* La2Ru2Bi2C (C2/m, no. 12): ML-r2SCAN heat of formation -0.55 eV per atom
* Hf18Ga2Si (Pn-3, no. 201): ML-r2SCAN heat of formation -0.12 eV per atom